Estimates for ideal, clean interfaces

P-6m2 WN(10-10) on P-3m1 ThCu2P2(0001)
functional: ML-estimated r2SCAN+rVV10
remark: this method failed a lab check: work of separation
ideal work of separation (W<sub>sep</sub>): 1 J/m²

P63/mmc Ti2GaC(0001) on I4/mmm TiGa3(112)
functional: ML-estimated r2SCAN+rVV10
ideal work of separation (W<sub>sep</sub>): 3.87 J/m²

Fe(110) on VSi-ended V3Si(001) (A15 structure)
functional: ML-estimated r2SCAN+rVV10
remark: this method has passed no lab check, and failed one on pairs that react
separation work: 4.7 J/m²

scandium oxysulfide (0001) (P6<sub>3</sub>/mmc) grown on rhodium trifluoride (0001) (R-3c)
functional: ML-estimated r2SCAN+rVV10
ideal work of separation (W<sub>sep</sub>): 1.51 J/m²